| Formula | Functional | Remark | Static dielectric constant |
|---|---|---|---|
| amorphous Si84Ba13N3 oxynitride with 48% N | ML-DFT-r2SCAN | a learned potential made the glass | 8.0 |
| amorphous Se61Ge13Te19S7 | ML-DFT-r2SCAN | a learned potential made the glass | 11.7 |
| In9Ge37Te26Se28 glass | ML-DFT-r2SCAN | a learned potential made the glass | 25.0 |
| 58.9SiO2·30SrO·11.1B2O3 glass | ML-DFT-r2SCAN | a learned potential made the glass | 6.60 |